Estimates, from a fitted model

For each compound: ML-estimated shear modulus [GPa]; ML-estimated volume per atom V₀ [Å³]; ML-estimated thermal conductivity [W/(m K)]; ML-estimated modulus of elasticity [GPa]
HfFeGa: 73 15.6 8 190
HfScNC: 170 12.2 29 408
Nd-Co-Mg compound Nd₃.₅₆CoMg₁.₄₄ (F-43m, cubic): 16 28 0.8 43.0
Fe-Ni compound Fe₀.₉Ni₀.₁: 68 11.9 54 182
ErB₂Pd₂C: 64 12.4 15 172
Rb2GeP2: 10 31 1.6 25.7
barium potassium iron arsenide Ba₀.₅₆K₀.₄₄Fe₂As₂: 34 21 2.5 85
Mn₀.₉₈Fe₀.₀₁Sn₀.₉₇In₀.₀₁₆Sc₀.₀₂₄B₂O₆: 70 10.1 7.4 178
potassium strontium fluoride KSrF₃: 23 18.8 3.2 57
Zn₄As₆ON₁₂: 62 13.1 9 159
Ca3TeO6: 67 12.9 3.4 169
SnS₂O₇: 14 14.3 2.8 35.1
Sr(PtGe)2: 28 19.4 16 79
Mn-V-Fe compound MnVFe: 80 12.2 13 212
As₀.₆₇Co₂.₃₃: 56 11.9 7.1 155
Sr₂SnI₂O₉: 27 15.9 1.0 70
KSb₅O₈ (P-1, triclinic): 17 17.9 1.7 42.1
Co0.9Fe0.1: 80 11.3 100 207
Er₀.₉₄Eu₀.₀₆Al₃B₄O₁₂: 90 9.0 7.4 241
Sr2Pd17: 45 16.2 35 126
Ca₂.₉₉Mg₀.₀₁Fe₁.₈₇Al₀.₁₃Si₃O₁₂: 90 10.9 7.1 220
Fe-Co compound Fe₀.₉Co₀.₁: 77 11.8 61 200
NaAlSiSe₄: 12 26 1.2 31.4
iron tantalum fluoride FeTa₂F₁₂ (P-1, triclinic): 15 14.0 1.5 35.5
Mn-Bi compound MnBi₂: 18 26 7.4 46.7
K4FeO3: 13 20 2.0 35.6
Ca₂Sc₂B₄O₁₁ (P-1, triclinic): 61 10.9 7.7 157
yttrium cadmium germanide Y₂CdGe₂: 53 22 15 131
barium nickel carbide Ba₄Ni₃C₅: 24 21 2.6 61
Co₁.₈Se₀.₃Te₀.₇: 30 15.9 4.6 80
Mn₁.₅Zn₁.₅Sb₀.₉₉₅Bi₀.₉₉₅Se₀.₀₁ (P-3m1, trigonal): 21 22 3.4 55
Cu₂Ga₀.₂₃Ge₀.₇₇Se₃: 24 22 1.7 61